CaSnS2 (Pmn21) was studied in ML-r2SCAN+rVV10, where its hole mass equals 0.220 m_0.
Within ML-r2SCAN+rVV10, a-WBOxNy (W:B = 74:26, O:N = 23:77) (remark: a learned potential made the glass) is found to have a dens. of 8.17 g cm⁻³.
Ru2P on ZnTe(001) was studied in ML-DFT-r2SCAN, where its specific interfacial energy equals 1.08 J/m^2.
Within ML-DFT-r2SCAN, Al2GeO4 (Ama2) (at 300 K) is found to have a lattice contribution to thermal conductivity in the isotopically pure limit of 10.8 W/m·K.
Within ML-HSE06 + spin-orbit coupling, the Cd₀.₅Zn₀.₅Se/InP heterojunction, pseudomorphic on InP(001) (remark: this method failed a lab check) is found to have an Ev(Zn₀.₅Cd₀.₅Se) - Ev(InP) of -0.36 eV.
Hg₄Ce₅P₄O₂₄ (P2₁/m) was studied in ML-r2SCAN+rVV10, where its average electron effective mass equals 48 m_0.
Within ML-r2SCAN+rVV10, a-Ga₀.₄Se₀.₄Ge₀.₂ (remark: a learned potential made the glass) is found to have a dens. of 4.99 g cm⁻³.
Within ML-r2SCAN on a learned potential's paths, O migration by the interstitial mechanism in Ga3PrO6 (R-3) (charge: -2, path: the easiest) is found to have a barrier height for migration of 0.81 eV.
Within ML-r2SCAN+rVV10, trigonal SrMg₂Sb₂ (0001) grown on hexagonal MoTe₂ (0001), lattice match 2 (remark: this method failed a lab check) is found to have an interfacial work of separation of 0.38 J/m^2.
Within ML-DFT-r2SCAN, Pt₃Ta (Pm3̄m) is found to have a bulk resistivity at room temperature of 36.2 uOhm cm.
Te3Ga4Cl (I4/mcm) was studied in ML-DFT-r2SCAN, where its predicted Eg equals 0.00 eV.
B₁₆Fe₇₁Mo₅Ta₈ amorphous alloy was studied in ML-DFT-r2SCAN (remark: a learned potential made the glass), where its per-atom formation energy equals 0.08 eV/atom.